{"compound": "hexagonal MgTe (11-20)/orthorhombic AlTaO₄ (010) stack", "method": "ML-r²SCAN+rVV10", "remark": "this method failed a lab check", "work of separation per unit area [J m-2]": 0.70}
{"compound": "hexagonal WN (0001)/ε-Cu₁₅Si₄ (110) stack", "method": "ML-r²SCAN+rVV10", "remark": "this method failed a lab check", "work of separation per unit area [J m-2]": 4.73}
{"compound": "cubic SnF₃ (111)/4H SiC (10-10) stack", "method": "ML-r²SCAN+rVV10", "remark": "this method failed a lab check", "work of separation per unit area [J m-2]": 1.77}
{"compound": "cubic CaO (100)/orthorhombic CaNb₂O₄ (010) stack", "method": "ML-r²SCAN+rVV10", "remark": "this method failed a lab check", "work of separation per unit area [J m-2]": 0.97}
{"compound": "tetragonal MoSi₂ (001)/cubic InP (110) stack, lattice match 2", "method": "ML-r²SCAN+rVV10", "remark": "this method failed a lab check", "work of separation per unit area [J m-2]": 1.45}
{"compound": "tetragonal Mo₂N (101)/monoclinic CuAl (001) stack", "method": "ML-r²SCAN+rVV10", "remark": "this method failed a lab check", "work of separation per unit area [J m-2]": 4.46}
{"compound": "cubic AlP (110)/rhombohedral RbLuO₂ (10-14) stack, lattice match 3", "method": "ML-r²SCAN+rVV10", "remark": "this method failed a lab check", "work of separation per unit area [J m-2]": 0.97}
{"compound": "cubic C (110)/hexagonal CdS (11-20) stack", "method": "ML-r²SCAN+rVV10", "remark": "this method failed a lab check", "work of separation per unit area [J m-2]": 1.14}
{"compound": "orthorhombic SrSnO₃ (010)/rhombohedral Sr₂NI (0001) stack", "method": "ML-r²SCAN+rVV10", "remark": "this method failed a lab check", "work of separation per unit area [J m-2]": 0.38}
{"compound": "rhombohedral AgScO₂ (01-12)/orthorhombic Sr₃Sn₂O₇ (100) stack", "method": "ML-r²SCAN+rVV10", "remark": "this method failed a lab check", "work of separation per unit area [J m-2]": 0.96}
{"compound": "monoclinic La₂Si₂O₇ (011)/cubic Laves phase NdMg₂ (100) stack", "method": "ML-r²SCAN+rVV10", "remark": "this method failed a lab check", "work of separation per unit area [J m-2]": 1.34}
{"compound": "tetragonal SrHBr (001)/cubic BaSnO₃ (110) stack", "method": "ML-r²SCAN+rVV10", "remark": "this method failed a lab check", "work of separation per unit area [J m-2]": 0.48}